Q: What does ML-r2SCAN+rVV10 shifted to the HSE06 gap give for C5H5AgB2O2 (P21/c, no. 14)?
A: The reciprocal dispersive power is 26.2.

Task: estimate the ML-r2SCAN result for La4Sc4GaFe2Ir6 (I-4m2, no. 119).
Answer: spin polarization at the Fermi level -9 %

Task: estimate the ML-r2SCAN+rVV10 result for Y4PSe3 (Pm-3m, no. 221).
Answer: reflectance at 633 nm 51.6 %

Q: What does ML-r2SCAN give for V2NiGe2 (C2/m, no. 12)?
A: The elastic constant C12 is 105 GPa.